Machine-learning estimates, not calculations

| crystal | theory | remark | result |
|---|---|---|---|
| hexagonal Nb2GaC(10-10) grown on cubic CdSe(110) | ML-predicted r2SCAN+rVV10 | this method failed a lab check: work of separation | ideal work of separation (W_sep) 0.96 J/m^2 |
| cubic TbMg(100) grown on hexagonal GaN(11-20) | ML-predicted r2SCAN+rVV10 | this method failed a lab check: work of separation | ideal work of separation (W_sep) 3.38 J/m^2 |
| orthorhombic Ru2Si(100) grown on orthorhombic Pd3Te2(010) | ML-predicted r2SCAN+rVV10 | - | ideal work of separation (W_sep) 3.39 J/m^2 |
| orthorhombic Mg2PN3(100) grown on cubic AlAs(100) | ML-predicted r2SCAN+rVV10 | - | ideal work of separation (W_sep) 1.32 J/m^2 |
| orthorhombic Cu2SnTe3(010) grown on rhombohedral RbSmSe2(0001) | ML-predicted r2SCAN+rVV10 | this method failed a lab check: work of separation | ideal work of separation (W_sep) 0.27 J/m^2 |
| hexagonal Ti3Se4(10-10) grown on cubic FeNi3(110) | ML-predicted r2SCAN+rVV10 | - | ideal work of separation (W_sep) 2.41 J/m^2 |
| Al(001) in contact with ZrO2(−111) (baddeleyite type) | ML-predicted r2SCAN+rVV10 | this method failed a lab check: a work of adhesion's change between two substrates | separation work 1.26 J/m^2 |
| tetragonal CuAu(110) grown on orthorhombic TiGe2(010) | ML-predicted r2SCAN+rVV10 | - | ideal work of separation (W_sep) 2.36 J/m^2 |
| Fm-3m Ar(111) on Pmn21 Cu2MgSiS4(010) | ML-predicted r2SCAN+rVV10 | - | ideal work of separation (W_sep) 0.16 J/m^2 |
| Pbam Y4C5(010) on P213 RhSi(111) | ML-predicted r2SCAN+rVV10 | - | ideal work of separation (W_sep) 3.35 J/m^2 |
| tetragonal Mo3B2(201) grown on tetragonal RbN3(001) | ML-predicted r2SCAN+rVV10 | this method failed a lab check: work of separation | ideal work of separation (W_sep) 0.93 J/m^2 |
| cubic LaRh2(110) grown on tetragonal V5Si3(110) | ML-predicted r2SCAN+rVV10 | - | ideal work of separation (W_sep) 4.03 J/m^2 |
| rhombohedral Y2C(0001) grown on tetragonal TiH2(101) | ML-predicted r2SCAN+rVV10 | - | ideal work of separation (W_sep) 2.01 J/m^2 |
| P4132 Ta3Al2C(100) on Pm-3m KHgF3(100) | ML-predicted r2SCAN+rVV10 | this method failed a lab check: work of separation | ideal work of separation (W_sep) 4.22 J/m^2 |
| cubic Rh(100) grown on cubic BeSe(110) | ML-predicted r2SCAN+rVV10 | this method failed a lab check: work of separation | ideal work of separation (W_sep) 2 J/m^2 |
| hexagonal Ti2AlN(0001) grown on hexagonal Ti5Si3(10-10) | ML-predicted r2SCAN+rVV10 | - | ideal work of separation (W_sep) 4.71 J/m^2 |
| CuAu(101) in contact with rock salt-type CaO(001) | ML-predicted r2SCAN+rVV10 | this method failed a lab check: a work of adhesion's change between two substrates | separation work 0.88 J/m^2 |
| tetragonal AlInAs2(100) [zincblende (110)] grown on hexagonal InN(11-20) | ML-predicted r2SCAN+rVV10 | - | ideal work of separation (W_sep) 1.59 J/m^2 |
| Cmcm YGe3(010) on C2/c ZrMo2O8(001) | ML-predicted r2SCAN+rVV10 | this method failed a lab check: work of separation | ideal work of separation (W_sep) 2.83 J/m^2 |
| hexagonal Nb4AlC3(0001) grown on trigonal Mg3Sb2(0001) | ML-predicted r2SCAN+rVV10 | this method failed a lab check: work of separation | ideal work of separation (W_sep) 2.22 J/m^2 |
| hexagonal V2AlC(0001) grown on cubic Mg2Sn(111) | ML-predicted r2SCAN+rVV10 | this method failed a lab check: work of separation | ideal work of separation (W_sep) 2.51 J/m^2 |
| R-3m Bi(01-12) on Im-3m Na(110) | ML-predicted r2SCAN+rVV10 | - | ideal work of separation (W_sep) 0.99 J/m^2 |
| cubic LaRh2(111) grown on hexagonal LiO(0001) | ML-predicted r2SCAN+rVV10 | this method failed a lab check: work of separation | ideal work of separation (W_sep) 4.17 J/m^2 |
| tetragonal V3S(100) grown on cubic BaSe(100) | ML-predicted r2SCAN+rVV10 | this method failed a lab check: work of separation | ideal work of separation (W_sep) 1.43 J/m^2 |
| CuZn(110) in contact with N-terminated ε-Fe2N-type Ta2N(0001) | ML-predicted r2SCAN+rVV10 | this method has passed no lab check, and failed one on pairs that react | separation work 1.84 J/m^2 |
| cubic Ni(110) grown on orthorhombic SrBi2Ta2O9(100) | ML-predicted r2SCAN+rVV10 | this method failed a lab check: work of separation | ideal work of separation (W_sep) 1.82 J/m^2 |
| Fm-3m Pt(111) on Pm-3m SrMg(110) | ML-predicted r2SCAN+rVV10 | - | ideal work of separation (W_sep) 3.48 J/m^2 |
| cubic CaF2(111) grown on triclinic Mg2V2O7(001) | ML-predicted r2SCAN+rVV10 | - | ideal work of separation (W_sep) 0.95 J/m^2 |
| Cu(001) in contact with rhombohedral perovskite-type LaAlO3(11−20) | ML-predicted r2SCAN+rVV10 | this method failed a lab check: a work of adhesion's change between two substrates | separation work 1.19 J/m^2 |
| orthorhombic SrNbO3(010) grown on orthorhombic SrSnO3(010) | ML-predicted r2SCAN+rVV10 | this method failed a lab check: work of separation | ideal work of separation (W_sep) 3.28 J/m^2 |
| Fm-3m Cu(111) on F-43m CuBr(110) | ML-predicted r2SCAN+rVV10 | this method failed a lab check: work of separation | ideal work of separation (W_sep) 0.99 J/m^2 |
| cubic ZnSe(110) grown on cubic Mg2Sn(110) | ML-predicted r2SCAN+rVV10 | - | ideal work of separation (W_sep) 0.51 J/m^2 |